Surrogate-model predictions for possibly hypothetical materials

ML-r2SCAN meta-GGA predicts that orthorhombic LiLa4CuO8 (lithium lanthanum copper oxide) in Cmmm (remark: without LO-TO splitting) has a highest zone-center phonon of 695 cm-1.
ML-r2SCAN+rVV10 predicts that orthorhombic AgEuAsS4 in Ama2 has a shear modulus of 17.4 GPa.
ML-HSE06 with spin–orbit coupling predicts that the InP/Cd0.5625Mg0.4375S0.9375Te0.0625 heterojunction (substrate: Zn0.625Cd0.375Se(001)) (remark: this method failed a lab check) has a hole barrier from the first layer into the second of 0.94 eV.
ML-r2SCAN+rVV10 predicts that a-HfO2–ZrO2–SiO2 (77 mol% HfO2, 15 mol% ZrO2, 8 mol% SiO2) (remark: a learned potential made the glass) has a Young's modulus of 143 GPa.
ML-r2SCAN on a learned potential's paths predicts that Ni migration by the vacancy mechanism in Zr4ZnInNi2Pd3 in P3m1 (path: the easiest) has a migration barrier of 1.59 eV.
ML-r2SCAN meta-GGA gives triclinic Ca2TiSnGe2O10 in P-1 a bulk modulus of 118 GPa.
ML-r2SCAN meta-GGA predicts that SrPdCuP2 in I-4m2 has an estimated band gap of 0.00 eV.
ML-r2SCAN meta-GGA gives the (001) surface of Zn8Si18O41(BO3)2 in C2 a surface energy of 1.05 J/m2.
ML-r2SCAN meta-GGA gives the Au host with Sc solute at T = 700 K a free energy of segregation to grain boundaries of -0.15 eV.
ML-r2SCAN meta-GGA gives K2LiMgS4 in Amm2 a shear modulus of 12.2 GPa.
ML-r2SCAN meta-GGA predicts that amorphous Fe69B22W9 (remark: a learned potential made the glass) has a density of 8.87 g/cm³.
ML-r2SCAN with HSE06 band edges gives a Pd3P/H-terminated diamond(111) stack (remark: this method failed a lab check) an electron barrier of 4.75 eV.
ML-r2SCAN meta-GGA gives hexagonal intermetallic Ta4AuHo3(10-12) surface in P63/mmc a work function of 3.29 eV.
ML-r2SCAN meta-GGA predicts that a-(TiO2)0.59(WO3)0.28(MgO)0.13 (remark: a learned potential made the glass) has a static dielectric constant of 19.8.
ML-r2SCAN+rVV10 gives a-Si0.53Al0.3Zr0.12B0.05O0.82N0.67 (remark: a learned potential made the glass) a density of 3.22 g/cm³.
ML-r2SCAN with HSE06 band edges gives an AuAl2/ZnO(0001) stack (remark: this method failed a lab check) an electron barrier of -0.85 eV.
ML-r2SCAN+rVV10 with HSE06 band edges gives an InGaAs2(112) (P-4m2) [zincblende (110)]/ZrOS(110) (P213) stack a valence offset (film less substrate) of 2.05 eV.
ML-r2SCAN with HSE06 band edges gives a N antisite on the Si site in sinoite (Si2ON2) (remark: further charges may be stable) a transition level above valence band (+1/0) of 1.77 eV.
ML-r2SCAN meta-GGA predicts that Co55Cr33Si12 metallic glass (at.%) (remark: a learned potential made the glass; the modulus is about 15% above a fully relaxed glass's) has a Young's modulus of 156 GPa.
ML-r2SCAN+rVV10 predicts that R-3c AlF3(01-12) on R-3c GaF3(10-14) (remark: this method failed a lab check) has a work of separation of 1.98 J/m².
ML-r2SCAN+rVV10 with HSE06 band edges gives single-layer MoSe2 on a Pt(111) electrode (remark: this method failed a lab check) an electron barrier of 1.02 eV.
ML-r2SCAN meta-GGA predicts that crystalline W3Ru/a-ZrO2 (remark: a learned potential made the glass) has a unrelaxed work of separation of 3.07 J/m².
ML-r2SCAN+rVV10 with HSE06 band edges predicts that a vacant Ag site in tetragonal AgIn5Se8 (silver indium selenide) in P-42m (in the growth that favours it most) (remark: further charges may be stable) has a formation energy with Fermi level in mid gap of 0.52 eV.
ML-r2SCAN+rVV10 with HSE06 band edges gives a HfTe2(0001) (P-3m1) contact to Li2Se(111) (Fm-3m) (remark: this method failed a lab check) an electron barrier of 3.35 eV.